Note: every value here is a machine-learned estimate of the named method's result; none was calculated or measured. Some random noise has been added.

At the ML-estimated HSE06 level, the pair binding strength (energy by which the neutral pair lies below its separate neutral constituents) for a substitutional As atom immediately neighbouring H on the Ge sublattice in germanium is 1.4 eV.
The neutral-pair binding energy for a complex of a single Se atom replacing Ge and substitutional Mo at nearest-neighbour separation in germanium, according to ML-estimated HSE06, is about 1.6 eV.
As for one Pt atom in an interstitial position in the first coordination shell of the vanadium interstitial in SiGe, ordered as zinc blende (the real alloy is random), the defect binding energy (pair and separate parts all uncharged, positive means bound) with ML-estimated HSE06 comes out at 0.9 eV.
ML-estimated HSE06 puts the interstitial trapping energy (energy before capture minus energy after, neutral charge states throughout) for the defect in germanium made by adding the B interstitial to a dopant-vacancy complex of composition As3V at 3.7 eV.
The ML-estimated HSE06 prediction for the pair binding energy (energy of the isolated neutral defects minus that of the neutral pair) of a single Co interstitial next to an interstitial Nb atom in SiGe (F-43m) is 1.6 eV.
We consider a pair of adjacent defects in SiGe, ordered as zinc blende (the real alloy is random) comprising Ru at an interstitial site and interstitial S, for which the ML-estimated HSE06 binding energy (neutral pair relative to its separate neutral parts, positive if bound) is 0.5 eV.
Entry for a defect pair in silicon with Pd substituting for Si next to a substitutional La atom: ML-estimated HSE06 defect binding energy (pair and separate parts all uncharged, positive means bound) = 2.11 eV.
The ML-estimated HSE06 result for the total binding energy (energy released on assembling the neutral cluster from isolated neutral defects) of a dopant-vacancy complex of composition Si2CV in Ge is -0.12 eV.
For the neutral complex binding energy of the nearest-neighbour pair of the Cr_Ge substitutional defect and one Co atom in an interstitial position in SiGe, ML-estimated HSE06 yields 1.9 eV.
The ML-estimated HSE06 functional places the total cluster binding energy for the dopant-decorated vacancy GaAs3V in Si (Fd-3m) (remark: all defects neutral) at 7.0 eV.
We consider the Bi-on-Si substitution immediately neighbouring the O interstitial in silicon (remark: all defects neutral), for which the ML-estimated HSE06 binding energy is 0.3 eV.
The ML-estimated HSE06 prediction for the binding energy of Li occupying one Ge site adjacent to an extra Na atom between lattice sites in SiGe (remark: all defects neutral) is 2.01 eV.
Here the defect-defect binding energy for the Ti_i defect paired with a single C interstitial at nearest-neighbour distance in Si (Fd-3m) (remark: all defects neutral) is given by ML-estimated HSE06 as 1.87 eV.
Modelling the first-neighbour pair formed by an interstitial Ti atom and La on a host lattice site in Ge (Fd-3m) with ML-estimated HSE06, one finds that the binding energy (separated minus paired, all defects neutral) is about 2.2 eV.
When the Mg3SV cluster in silicon is treated with ML-estimated HSE06, the full dissociation energy (cost of separating the cluster into a vacancy and individual dopants, all neutral) is about 6.5 eV.
Property: capture energy (drop in energy on adding one neutral interstitial to the neutral cluster); system: germanium containing the O_i defect attached to a vacancy whose nearest neighbours include four Si; ML-estimated HSE06 value: about 3.22 eV.
